Compound	Space group	Functional	B/G
CuScOCr	P4/nmm, #129	ML-r2SCAN	2.31
MnGa2Cu2Au5	P1, #1	ML-r2SCAN	5.12
Ca2Zn3Ga2	C2/m, #12	ML-r2SCAN	1.77
NaCuAsO4	I-4, #82	ML-r2SCAN	2.10
Rb2Y2TaSiTe8	Fdd2, #43	ML-r²SCAN+rVV10	1.94
CoNi8Rh2Po2	I-4m2	ML-r2SCAN	2.18
Au8Ga	I4/mmm	ML-r2SCAN	8.03
ScPd5Al2	I4/mmm, #139	ML-r2SCAN	2.30
Y5Sn3H	I4/mcm	ML-r2SCAN	1.49
calcium zirconium borate (CaZr(BO3)2)	R-3, #148	ML-r2SCAN	2.09
W2Co3Ru3	P-6m2, #187	ML-r2SCAN	1.96
Sr3AgIn	Pm-3m, #221	ML-r²SCAN+rVV10	1.94
Hf3O	R-3c, #167	ML-r2SCAN	1.88
Tl2(N2H2O4)(N2O4)	P2_1/c, #14	ML-r²SCAN+rVV10	2.57
Y2NiAs6	Fm-3m, #225	ML-r2SCAN	3.05
Zr3O	R32, #155	ML-r2SCAN	2.16
Ni2SSe6	C2/m, #12	ML-r²SCAN+rVV10	2.47
Ba2B5O9Cl	R-3m, #166	ML-r2SCAN	1.92
Sn3P2Te	P-3m1	ML-r2SCAN	1.95
SCr2Si6	C222	ML-r2SCAN	1.224
Ti2Cr2Pt2ZnAl	P-4m2, #115	ML-r2SCAN	2.08
HoNi4Cd	F-43m	ML-r2SCAN	2.18
Ca4SbNTe	Cmcm, #63	ML-r²SCAN+rVV10	1.48
SrAg2InGa	Imm2, #44	ML-r2SCAN	3.11
Ca4IrGa12	Im-3m, #229	ML-r2SCAN	1.88
Fe2CdAl3	Cc, #9	ML-r²SCAN+rVV10	1.77
YPt3ZrB	P6/mmm, #191	ML-r2SCAN	2.78
Hf3Zn2Sb4	I-42m, #121	ML-r2SCAN	1.64
Zr5Ti5W2C10	P4/nmm, #129	ML-r2SCAN	1.42
MnPbTcO6	Pm, #6	ML-r²SCAN+U	1.93
SrAlO3	P6_3/m, #176	ML-r²SCAN+U	2.56
Th3Cu3Si5Te4	C2/c, #15	ML-r2SCAN	1.70